glassy HfO2–Y2O3–MgO–Al2O3 (72.4 mol% HfO2, 12.6 mol% Y2O3, 12.6 mol% MgO, 2.3 mol% Al2O3); ML-r2SCAN+rVV10 (remark: a learned potential made the glass); tensile modulus: 139 GPa
bilayer of NaGeAsO3F(OH); ML-r2SCAN+rVV10 (remark: this method failed a lab check); interlayer separation energy: 0.446 J/m^2
(061) Ni4Au2Hg2Sb surface (space group Cmmm); ML-r2SCAN; surface energy per unit area: 0.74 J/m^2
CoHgZn2Se4 (space group I-42m); ML-r2SCAN+rVV10; isotopically pure average lattice thermal conductivity at room temperature (r2SCAN, BTE): 3.04 W/m-K
Mg7PtO8 (space group R-3m); ML-r2SCAN+U; K0: 170 GPa
BiOCl monolayer supported on HfSiS; ML-r2SCAN+rVV10; work of adhesion W_adh for rigid separation: 0.23 J/m^2
(01-15) Zr2NiAl3 surface (space group R-3m); ML-r2SCAN; work function φ: 3.98 eV
Sc2Nb2In4SbS16 (space group F-43m); ML-r2SCAN, from the Fermi surface; average plasma frequency: 0.86 eV
Ba3GaS4Br (space group Amm2); ML-r2SCAN+rVV10; mh*: 1.56 m₀
Hf (space group P63/mmc), dilute limit of Cu doping; ML-r2SCAN; E_sol relative to the pure solute element: 0.66 eV
In0.375Al0.625As0.625P0.375/Ga0.875Al0.125As heterostructure, (001) orientation, at the in-plane lattice constant of GaAs; ML-HSE06 + spin-orbit coupling (remark: this method failed a lab check); conduction band step from In0.375Al0.625As0.625P0.375 to Al0.125Ga0.875As: -0.11 eV
MoTe2 monolayer supported on Sb(0001); ML-r2SCAN+rVV10; work of adhesion W_adh for rigid separation: 0.27 J/m^2
CaPt2In (space group Amm2); ML-r2SCAN; estimated energy band gap: 0.00 eV
amorphous La65Ta23Si8Ti4 oxide; ML-r2SCAN (remark: a learned potential made the glass); estimated Eg (with band tails): 3.98 eV
P21/m MoTe2(001) on P4/nmm PrOCl(001); ML-r2SCAN+rVV10 with HSE06 band edges (remark: this method failed a lab check; 4f levels left out); Ec − EF at the interface: 2.71 eV
Ce(001)/Ta-terminated tungsten carbide-structured TaN(10−12); ML-r2SCAN+rVV10 (remark: this method failed a lab check); work of separation (WoS): 3.32 J/m^2
(011) Cr10Ir7Pt7 surface (space group Pmm2); ML-r2SCAN; surface energy per unit area: 2.38 J/m^2
YO6Bi2 (space group I-42m), (105) surface; an ML model of the study of adsorption in HSE06+D4 (starting from r2SCAN's structures); HSE06+D4 adsorption energy of oxygen: 2.89 eV
Ho2BeTe4 (space group Pnma), at 300 K; ML-r2SCAN; κ_lat without phonon-isotope scattering: 2.21 W/m-K
(100) Sr3N20 surface (space group I41/amd); ML-r2SCAN; surface energy per unit area: 0.26 J/m^2
(100) Hg2XeF6 surface (space group Cmce); ML-r2SCAN; ionisation energy: 7.56 eV
Sc4MgIr2Zn (space group R-3m); ML-r2SCAN; K0: 114 GPa
Ti3Co3Al2 (space group R3m); ML-r2SCAN; shear elastic modulus: 104 GPa
IrSn contact to β-Ga2O3(001); ML-r2SCAN; interface energy E_int: 1.33 J/m^2